Approximate values from a learned model for possibly hypothetical materials (not simulated directly).

Pd3Sb2P (space group Cmc2_1, orthorhombic) by ML-r2SCAN => λ × ρ_0 22.9 ×10⁻¹⁶ Ω m²
Cs3Rb2PuO6 (space group C2/m, monoclinic) by ML-r²SCAN shifted to the HSE06 gap => optical absorption coefficient for vertical transitions at a wavelength of 589 nm 0.0 per μm
Mg3Al3TeAs3P2 (space group P-3m1, trigonal) by ML-r2SCAN => band center of the strongest IR absorption 344 cm^-1
P3112 V6C5(0001) on Fm-3m CaF2(110) by ML-r²SCAN+rVV10 => shortest interatomic distance across the interface 2.06 Å
spinel AgIn5S8, Ni substituting for In, at the defect's most favorable μ limit by ML-r²SCAN with HSE06 band edges (remark: further charges may be stable) => formation energy (charge +1, Fermi level at VBM) 0.34 eV
La2NbO5 (space group P4mm), neutral Nb vacancy, Nb-rich by ML-r2SCAN => change in total magnetic moment 0.90 μ_B
Nd2GaO3N (space group I4mm, tetragonal) by ML-r2SCAN => largest longitudinal piezoelectric modulus d 8.8 pC/N
ZnRhPd2 (space group I-4) by ML-r2SCAN => stiffness coefficient c12 157 GPa
Y2VN3 (space group Pbam, orthorhombic) by ML-r2SCAN => worst-axis ρ_0λ 107 ×10⁻¹⁶ Ω m²
AuRhSc4 (space group P2/m, monoclinic) by ML-r²SCAN+rVV10 => bulk modulus 89 GPa
Ag18PdN6Mn5O18 (space group P1, triclinic) by ML-r2SCAN => net magnetization 0.050 μB/atom
UCo2P2 (space group Immm, orthorhombic) by ML-r2SCAN => maximum local magnetic moment 1.98 μ_B
GaZr2NbO8 (space group I-42m, tetragonal) by ML-HSE06 => electronic contribution to the polarizability 17.9 Å³ per formula unit
Ta6ZnInTe8P3 (space group Cm) by ML-r²SCAN+rVV10 => imaginary part of the interband dielectric function at 5 eV 11.9
Y4RuPt3 (space group P4/mmm, tetragonal) by ML-r2SCAN => stiffness coefficient c33 181 GPa
LiNO3 (space group P2/m, monoclinic) by ML-r²SCAN+rVV10 and HSE06 => electronic contribution to the polarizability 4.20 Å³ per formula unit
Ba2LaVO6 (space group R-3, rhombohedral) by ML-r2SCAN => bulk modulus 128 GPa
Y3Zn4Cr2Ge5B4 (space group P-6m2, hexagonal) by ML-r2SCAN => magnetisation μ_0M 0.005 T
Cs2Cu2NiF6 (space group C2/m, monoclinic) by ML-r²SCAN+U shifted to the HSE06 gap => reciprocal dispersive power 23.3
SrPd4CuIn2 (space group R-3m, rhombohedral) by ML-r2SCAN => λ × ρ_0 11.9 ×10⁻¹⁶ Ω m²
ScCu4Al (space group Cmmm) by ML-r2SCAN => elastic modulus 155 GPa
LaPtAg2Al (space group Imm2, orthorhombic) by ML-r2SCAN => stiffness coefficient c44 24.3 GPa
Na2MgGeO4 (space group Pmn21) by ML-HSE06 => volume per atom 13.5 Å3/atom
ThSnS (space group P4/nmm) by ML-r²SCAN+rVV10 => stiffness coefficient c12 77 GPa